Machine-learning estimates, not calculations

{"compound": "Ru(0001) on NaF(110) (rock salt structure)", "method": "estimated r2SCAN+rVV10", "remark": "this method failed a lab check: a work of adhesion's change between two substrates", "W_sep [J/m²]": 0.6}
{"compound": "TiIr3(100) (Pm-3m) covered by Nb3Au(110) (Pm-3n)", "method": "estimated r2SCAN+rVV10", "W_sep [J/m²]": 5.6}
{"compound": "ErAs(100) (Fm-3m) covered by Ta5B6(111) (Cmmm)", "method": "estimated r2SCAN+rVV10", "W_sep [J/m²]": 2.3}
{"compound": "P63/m Nb3S4(10-10) on Pnma Ir2Si(010)", "method": "estimated r2SCAN+rVV10", "W_sep [J/m²]": 2.4}
{"compound": "Li2PdO2(001) (Immm) covered by HgIn(10-14) (R-3m)", "method": "estimated r2SCAN+rVV10", "remark": "this method failed a lab check: work of separation", "W_sep [J/m²]": 0.6}
{"compound": "P4/nmm CuMnAs(100) on R-3 CrBr3(0001)", "method": "estimated r2SCAN+rVV10", "remark": "this method failed a lab check: work of separation", "W_sep [J/m²]": 0.5}
{"compound": "PdTe(0001) (P63/mmc) covered by VTc(111) (Pm-3m)", "method": "estimated r2SCAN+rVV10", "W_sep [J/m²]": 4.2}
{"compound": "Fm-3m ThGe(100) on Ibam SiSe2(010)", "method": "estimated r2SCAN+rVV10", "remark": "this method failed a lab check: work of separation", "W_sep [J/m²]": 0.5}
{"compound": "I4/mmm In(101) on P3121 Te(10-10)", "method": "estimated r2SCAN+rVV10", "remark": "this method failed a lab check: work of separation", "W_sep [J/m²]": 0.6}
{"compound": "ZrN(100) (Fm-3m) covered by TiTc(111) (Pm-3m)", "method": "estimated r2SCAN+rVV10", "W_sep [J/m²]": 3.5}
{"compound": "CdS(110) (F-43m) covered by Sc5Ge3(10-10) (P63/mcm)", "method": "estimated r2SCAN+rVV10", "remark": "this method failed a lab check: work of separation", "W_sep [J/m²]": 2.2}
{"compound": "Ta2Si(101) (I4/mcm) covered by Ni3S2(21-31) (R32)", "method": "estimated r2SCAN+rVV10", "W_sep [J/m²]": 3}
{"compound": "Ir3Si(110) (I4/mcm) covered by HoS(100) (Fm-3m)", "method": "estimated r2SCAN+rVV10", "W_sep [J/m²]": 3}
{"compound": "I-4 Cu2ZnSnS4(100) on Fm-3m AgCl(100)", "method": "estimated r2SCAN+rVV10", "W_sep [J/m²]": 0.6}
{"compound": "Sb2Se3(101) (Pnma) covered by Ag(100) (Fm-3m)", "method": "estimated r2SCAN+rVV10", "remark": "this method failed a lab check: work of separation", "W_sep [J/m²]": 0.8}
{"compound": "P-3m1 SnSe2(0001) on F-43m AlAs(111)A", "method": "estimated r2SCAN+rVV10", "W_sep [J/m²]": 1.1}